# Learned estimates of DFT results for possibly hypothetical materials

formula; space group; method; result
tetragonal BeMgO2; P-4m2, No. 115; ML-r²SCAN; A_U 1.64
orthorhombic ScZr3; Cmmm, No. 65; ML-r²SCAN; real permittivity ε′ at 633 nm -4.7
triclinic C4H2CsN3O4; P-1, No. 2; ML-r²SCAN+rVV10; C44 8.9 GPa
monoclinic Ga4CoU; C2/m, No. 12; ML-r²SCAN; reflectivity (450 nm) 54.0 %